ML estimates.

Formula, Symmetry, Case, Method, Remark, Result
"LaPd3(100) (Pm-3m) with a TaAs(001) (I41md) overlayer, coincidence cell 2", -, -, ML-r²SCAN+rVV10, this method failed a lab check, work of separation 4.43 J/m²
Zr2ReAl3, #194, -, ML-DFT-r2SCAN, -, plasma frequency 2.32 eV
orthorhombic perovskite barium hafnium sulfide, -, "sulfur vacancy, in the growth regime where the defect forms most readily", ML-r²SCAN with HSE06 band edges, further charges may be stable, formation energy with Fermi level in mid gap -0.74 eV
Cs8Cr3TeO16, #6, -, ML-DFT-HSE06, -, electronic permittivity 2.74
NaLiCa2Cl6, #146, -, ML-r²SCAN and r²SCAN+rVV10, -, electronic permittivity 2.64
Zr, P63/mmc, dilute Cu solute, ML-DFT-r2SCAN, -, heat of solution from its element 0.58 eV
MgIr2P2(110) surface, #139, -, ML-r²SCAN+rVV10, -, work function 4.33 eV
InAs/GaP0.6875Sb0.3125 on Si(001), -, -, ML-HSE06 + SOC, this method failed a lab check, electron barrier from the first layer into the second 0.77 eV
"β-(AlxGa1−x)2O3 (x = 0.75)/β-AlGaO3, coherently strained to (010)-oriented β-Al0.25Ga1.75O3", -, -, an ML model of a dielectric-dependent hybrid + SOC, this method failed a lab check, electron barrier from the first layer into the second -0.39 eV
Cs2RbBiCl6, Fm-3m, -, ML-r²SCAN+rVV10, -, hole mass 2.44 m_e
Ca3V5O12, #167, -, ML-r²SCAN+U, -, hole mass 7.5 m_e
Au(001) on AlPO4(10−12) (berlinite structure), -, -, ML-r²SCAN+rVV10, this method failed a lab check, work of separation 0.43 J/m²